Q: What does ML-r²SCAN give for monoclinic strontium aluminate (remark: without LO-TO splitting)?
A: The ω_max(Γ) is 909 cm-1.

Q: What does ML-r²SCAN give for the (211) surface of ZrPd3 (space group Pm-3m)?
A: The E_vac − EF is 4.27 eV.

Q: What does ML-HSE give for Cu2TlSbS4 (space group Cm)?
A: The estimated bandgap energy is 1.46 eV.

Task: estimate the ML-r²SCAN result for VPd5Zn4 intermetallic (space group P4/mmm, no. 123).
Answer: ħω_p 4.06 eV

Task: estimate the ML-r2SCAN+rVV10 result for amorphous Ba0.79Ti0.15Si0.06O1.21 (remark: a learned potential made the glass).
Answer: E_form -3.09 eV atom⁻¹

Task: estimate the ML-HSE06 + spin-orbit coupling result for MgS0.8125Se0.1875/GaAs on GaAs(001) (remark: this method failed a lab check).
Answer: barrier height for holes going from the first layer to the second layer -2.24 eV

Q: What does ML-GGA-PBEsol give for LuGe (lutetium monogermanide) (space group Pnma, no. 62)?
A: The modulus of rigidity is 63 GPa.

Q: What does ML-r2SCAN+rVV10 with HSE06 band edges give for Pm-3m MgAg(110) on a F-43m CdSe(110) substrate (remark: this method failed a lab check)?
A: The φBn is -0.17 eV.

Task: estimate the ML-GGA-PBEsol result for AcMg2Ga2SiRh3 (space group Pmmm).
Answer: B0 107 GPa

Q: What does ML-r²SCAN give for Sr3In2Si3O12 (space group Ia-3d)?
A: The E_form is -2.92 eV atom⁻¹.

Task: estimate the ML-r2SCAN+rVV10 result for amorphous SnO2-Al2O3-In2O3-Ga2O3 (17 mol% Al2O3, 14.9 mol% In2O3 and 9.9 mol% Ga2O3, balance SnO2) (remark: a learned potential made the glass).
Answer: mass density 5.86 g/cm³

Task: estimate the ML-r²SCAN result for Sr2ScS3 (space group P-3m1).
Answer: modulus of rigidity 44.2 GPa

Q: What does ML-r2SCAN+rVV10 give for bilayer Ta2Te3 (remark: this method failed a lab check)?
A: The ideal work of separation is 0.352 J m-2.

Q: What does ML-r2SCAN+rVV10 give for amorphous Ba67Mg33 oxide (remark: a learned potential made the glass)?
A: The elastic modulus is 48.4 GPa.

Task: estimate the ML-r2SCAN with HSE06's shift result for amorphous Si0.67B0.18Ca0.15OxNy (N/(N+O) = 0.59) (remark: a learned potential made the glass; this method failed a lab check).
Answer: estimated Tauc-plot optical bandgap 4.90 eV

Q: What does ML-r2SCAN+rVV10 with HSE06 band edges give for Pm-3m TiRu(100) on a Fm-3m NaI(100) substrate (remark: this method failed a lab check)?
A: The φBn is 1.04 eV.

Q: What does ML-HSE06, on the structure from r2SCAN give for Tl3ThF7 (thallium thorium fluoride) (space group Cmcm, no. 63)?
A: The ion-clamped dielectric constant from the HSE06 hybrid functional is 3.13.

Task: estimate the ML-HSE result for a (010)-oriented surface of Sr2Ta2O7 (strontium pyrotantalate) (space group P-1, no. 2) (from the bulk band edges).
Answer: IP 7.79 eV

Task: estimate the ML-PBE0 result for BaSr7Sc8Ga8Ti8O48 (space group F-43m).
Answer: electronic contribution to the dielectric constant 4.35

Q: What does an ML model of the study of adsorption in HSE06 (starting from r2SCAN's structures) give for the (10-10) surface of ScVC2 (space group P-6m2)?
A: The hydrogen adsorption energy calculated with the HSE06 hybrid functional is -1.03 eV.

Task: estimate the ML-r2SCAN+rVV10 result for amorphous Ge39Sb33Se28 (remark: a learned potential made the glass).
Answer: E_form 0.01 eV atom⁻¹

Task: estimate the ML-r²SCAN result for the (11-1) surface of MnO2 (space group P21/c).
Answer: IP 7.19 eV

Q: What does ML-r2SCAN+D4 give for a (11-1)-oriented surface of IO4SbSm4 (space group P2/m, no. 10)?
A: The surface energy per unit area is 0.74 J m-2.

Task: estimate the ML-r2SCAN with HSE06's shift result for amorphous As18Se66Te7Zn9 (remark: a learned potential made the glass; this method failed a lab check).
Answer: estimated Tauc-plot optical bandgap 1.31 eV